{"formula": "As1 Cl1 Hg3 Se4", "sg": "P63mc", "xc": "ML-r2SCAN", "remark": "without LO-TO splitting", "highest-frequency Γ mode without LO–TO splitting [1/cm]": 279}
{"formula": "non-crystalline SiYAlOxNy (Si:Y:Al = 80:13:7, O:N = 50:50)", "xc": "ML-r2SCAN", "remark": "a learned potential made the glass", "static dielectric constant ε0": 9}
{"formula": "non-crystalline Pb0.66Ti0.34O1.34", "xc": "ML-r2SCAN", "remark": "a learned potential made the glass", "static dielectric constant ε0": 23}
{"formula": "HgxMg1−xS (x = 0.0625)/InxGa1−xP (x = 0.625) interface (substrate: GaP(001))", "xc": "ML-HSE06+SOC", "remark": "this method failed a lab check", "barrier height for holes going from Hg0.0625Mg0.9375S to In0.625Ga0.375P [eV]": -1.8}
{"formula": "Cr3 Mo5 Re4 Ti2", "sg": "Amm2", "case": "(131) face", "xc": "ML-PBEsol", "E_surf [J/m²]": 3.3}
{"formula": "non-crystalline Si0.75Nb0.15Sr0.1O1.975", "xc": "ML-r2SCAN", "remark": "a learned potential made the glass", "static dielectric constant ε0": 6.1}
{"formula": "amorphous Zn72Se21In7 oxide", "xc": "ML-r²SCAN+rVV10", "remark": "a learned potential made the glass", "energy of formation [eV/atom]": -1.6}
{"formula": "AlxGa1−xAs (x = 0.25)/InxGa1−xAs (x = 0.3125) interface (substrate: In0.125Al0.875As(001))", "xc": "ML-HSE06+SOC", "remark": "this method failed a lab check", "barrier height for electrons going from Al0.25Ga0.75As to In0.3125Ga0.6875As [eV]": -0.5}